Estimates, from a fitted model

In the case of HIBr2, the room-temperature ML-estimated heat of formation is -0.13 eV per atom. In the case of Rb2SrTa2O7, the room-temperature ML-estimated band gap is 3.69 electron volts. In the case of Pr5Tl3O14 (P31m), the room-temperature ML-estimated lattice constant c is 5.17 Å. In the case of Ca3GeTe4, the room-temperature ML-estimated band gap is 1.81 electron volts.